Estimated by a model fitted to DFT

When P6$_{3}$/mmc MnTe(10$\bar{1}$2) on Pnma BaBr$_{2}$(001) is calculated with ML-predicted r2SCAN+rVV10, the work of separation is 0.47 J/m². We ran ML-predicted r2SCAN+rVV10 on Fm$\bar{3}$m Rh(110) on P6/mmm BaAg$_{5}$(11$\bar{2}$1) and found that its work of separation is 2.89 J/m². We ran ML-predicted r2SCAN+rVV10 on P6$_{3}$/mmc Be(0001) on Fd$\bar{3}$m CoCr$_{2}$O$_{4}$(110) (remark: this method failed a lab check: work of separation) and found that its work of separation is 1.91 J/m². When P4/mbm Nb$_{3}$Si$_{2}$(110) on P6$_{3}$/mmc NiSb(0001) is calculated with ML-predicted r2SCAN+rVV10, the work of separation is 4.18 J/m².